Learned estimates of DFT results for real and hypothetical materials (not first-principles results):

When Cu₂V₃AlTa₉Li in Cm is calculated with ML-PBEsol with spin–orbit coupling, the electron-phonon resistivity at 300 K is 130 uOhm cm. We ran ML-DFT-PBEsol on Y3Pd2Au in P21/m and found that its electron-phonon resistivity at 300 K is 40.6 uOhm cm.